Estimated by a model fitted to DFT

2H-tungsten diselenide, defect pair of substitutional oxygen on the selenium site and substitutional silver on the tungsten site; ML-predicted hybrid DFT (HSE06); binding energy (positive if they attract) (Ag_W(0) + O_Se(0) → Ag_W–O_Se(0)): 0.54 eV
HfO2 in Pca21, P migration by the vacancy mechanism, polar orthorhombic, on O's site, paired with a vacancy of O, charge +1; ML-DFT (r2SCAN); migration barrier: 1.73 eV
diamond-cubic germanium, interstitial phosphorus diffusion, 1+ charge state; ML-hybrid DFT (HSE06); migration barrier: 0.44 eV
2H-tungsten disulfide in P63/mmc, defect pair of a fluorine interstitial and substitutional yttrium on the tungsten site; estimated hybrid DFT (HSE06); binding energy (positive if they attract) (Y_W(-2) + F_i(-1) → Y_W–F_i(-3)): -0.39 eV
zincblende zinc selenide, defect pair of substitutional zirconium on the zinc site and substitutional chlorine on the selenium site; ML-estimated hybrid DFT (HSE06); binding energy (positive if they attract) (between neutral defects): 0.43 eV
zinc-blende ZnS in F-43m, P on S's site next to a vacancy of S; ML-hybrid DFT (HSE06); binding energy (positive if they attract) (P_S(0) + v_S(+2) → P_S–v_S(+2)): 0.29 eV
β-Si3N4 in P63/m, Sn on Si's site next to Sn on Si's site; ML-estimated hybrid DFT (HSE06); binding energy (positive if they attract) (Sn_Si(-2) + Sn_Si(-2) → Sn_Si–Sn_Si(-4)): -1.24 eV
θ-alumina, tungsten–vacancy pair moving on the aluminum sublattice, neutral charge state; ML-predicted DFT (r2SCAN); migration barrier: 3.05 eV
4H-silicon carbide, manganese–vacancy pair moving on the silicon sublattice, 3+ charge state; surrogate DFT (r2SCAN); migration barrier: 5.38 eV
bromellite (beryllium oxide), defect pair of substitutional tungsten on the beryllium site and substitutional strontium on the beryllium site; ML-hybrid DFT (HSE06); binding energy (positive if they attract) (Sr_Be(0) + W_Be(+3) → Sr_Be–W_Be(+3)): 0.1 eV
C-type scandium oxide, defect pair of substitutional tin on the scandium site and substitutional magnesium on the scandium site; ML-predicted hybrid DFT (HSE06); binding energy (positive if they attract) (Mg_Sc(0) + Sn_Sc(+1) → Mg_Sc–Sn_Sc(+1)): 0.1 eV
diamond cubic silicon in Fd-3m, defect pair of a substitutional tellurium dopant and a substitutional palladium dopant; ML-hybrid DFT (HSE06); binding energy (positive if they attract) (Pd_Si(0) + Te_Si(+1) → Pd_Si–Te_Si(+1)): 1.34 eV